Predictions of a model fitted to DFT for possibly hypothetical materials (not first-principles results).

- trigonal trisodium trithioarsenite(21̄1̄1) surface [P3̄1m, trigonal]: ML-r2SCAN meta-GGA E_vac − E_VBM 4.67 eV